CaSrGa(AsO4)2(O2) in P-1 | ML-r2SCAN+U | mean electron mass: 13 electron masses
C6H4CsNO3 in P2_1/c | ML-r2SCAN+rVV10 | hole mass: 12 m_e
a-Co54Hf19P27 (at.%) | ML-r²SCAN (remark: a learned potential made the glass) | formation energy: -0.5 eV/atom
HfGe2 contact on ZnSe(001) | ML-r²SCAN | interface energy: -0.1 J/m²
monolayer MoSSe (S side down) on TiS2 | ML-r2SCAN+rVV10 with HSE06 band edges (remark: this method failed a lab check) | electron barrier: 1.4 eV
CuTiTaS4 in Imma | ML-r²SCAN | energy of formation: -1.2 eV per atom
Al3InC3 in P-1 | ML-r²SCAN | mean linear thermal expansion at 300 K: 6 ppm/K
Ti5Al2C3(0001)/LaRu2(111) | ML-r2SCAN+rVV10 (remark: this method failed a lab check) | work of separation: 3.1 J/m²
La2Mn2Si2N in C2/m | ML-r²SCAN | energy of formation: -0.9 eV per atom
PdZr on amorphous HfO2 with 2 O/nm² between them | ML-r²SCAN (remark: a learned potential made the glass; this method failed a lab check) | effective work function: 3.7 eV
In4Sn3O12 in P-1, Er on In's site | an ML model of the study of a defect (r2SCAN, against HSE06's band edges) (remark: further charges may be stable) | defect's formation energy in mid-gap, under the growth that favours it: 0.2 eV
Ca5Nb3Al14Pt15 in I2_12_12_1 | ML-r²SCAN | shear modulus: 61 GPa
Sr5Tl2Zn8Sn10 in I4mm | ML-r²SCAN | plasma frequency: 4.2 eV
NaLiGeF6 in P312 | ML-r2SCAN+rVV10 | mean electron mass: 0.7 electron masses
Ca2TiSnO6 in R3 | ML-HSE | predicted band gap: 5.0 eV
ZrSc9AlPt5 in I4/mmm | ML-r²SCAN | shear modulus: 43 GPa